Machine-learning estimates for known or invented materials (not simulated directly):

| crystal | theory | remark | work of adhesion (W_ad) [J/m²] |
|---|---|---|---|
| MoNCl₃ bilayer | ML-r²SCAN+rVV10 | this method failed a lab check | 0.161 |
| VIrTe₄ bilayer | ML-r²SCAN+rVV10 | this method failed a lab check | 0.413 |
| bilayer CoNiS4 | ML-r²SCAN+rVV10 | this method failed a lab check | 0.791 |
| bilayer GeAsSe | ML-r²SCAN+rVV10 | this method failed a lab check | 0.272 |
| Zr₂PS₂ bilayer | ML-r²SCAN+rVV10 | this method failed a lab check | 0.327 |
| SnBi₂Te₂S₂ bilayer | ML-r²SCAN+rVV10 | this method failed a lab check | 0.293 |
| Th₃Se₂ bilayer | ML-r²SCAN+rVV10 | this method failed a lab check | 0.407 |
| CoIn₂Se₄ bilayer | ML-r²SCAN+rVV10 | this method failed a lab check | 0.294 |
| Sb₂TeSe₂ bilayer | ML-r²SCAN+rVV10 | this method failed a lab check | 0.311 |
| WSe₂ bilayer | ML-r²SCAN+rVV10 | this method failed a lab check | 0.350 |
| bilayer PdSeS | ML-r²SCAN+rVV10 | this method failed a lab check | 0.413 |
| SrCl₂ bilayer | ML-r²SCAN+rVV10 | this method failed a lab check | 0.266 |
| Li₂CrS₄ bilayer | ML-r²SCAN+rVV10 | this method failed a lab check | 0.252 |
| bilayer AsSe2 | ML-r²SCAN+rVV10 | this method failed a lab check | 0.303 |
| bilayer BaPSe3 | ML-r²SCAN+rVV10 | this method failed a lab check | 0.252 |
| LuTe₃ bilayer | ML-r²SCAN+rVV10 | this method failed a lab check | 0.391 |
| TaCoS₄ bilayer | ML-r²SCAN+rVV10 | this method failed a lab check | 0.335 |
| V₂O₅ bilayer | ML-r²SCAN+rVV10 | this method failed a lab check | 0.435 |
| LuSe₃ bilayer | ML-r²SCAN+rVV10 | this method failed a lab check | 0.385 |
| TaNiSe₃ bilayer | ML-r²SCAN+rVV10 | this method failed a lab check | 0.339 |
| As₂TeO₆ bilayer | ML-r²SCAN+rVV10 | this method failed a lab check | 0.422 |
| BiCuP₂I₆ bilayer | ML-r²SCAN+rVV10 | this method failed a lab check | 0.224 |
| bilayer Nb2PdSe6 | ML-r²SCAN+rVV10 | this method failed a lab check | 0.355 |
| BaSnF₄ bilayer | ML-r²SCAN+rVV10 | this method failed a lab check | 0.322 |
| bilayer ScBr3 | ML-r²SCAN+rVV10 | this method failed a lab check | 0.179 |
| RuNiHf₄ bilayer | ML-r²SCAN+rVV10 | this method failed a lab check | 0.403 |
| AlS bilayer | ML-r²SCAN+rVV10 | this method failed a lab check | 0.225 |
| NaSnPO₃I(OH) bilayer | ML-r²SCAN+rVV10 | this method failed a lab check | 0.400 |
| NbRuSe₄ bilayer | ML-r²SCAN+rVV10 | this method failed a lab check | 0.371 |
| CoTe₂ bilayer | ML-r²SCAN+rVV10 | this method failed a lab check | 0.786 |
| CrCuAs₂S₆ bilayer | ML-r²SCAN+rVV10 | this method failed a lab check | 0.288 |
| CrI₃ bilayer | ML-r²SCAN+rVV10 | this method failed a lab check | 0.212 |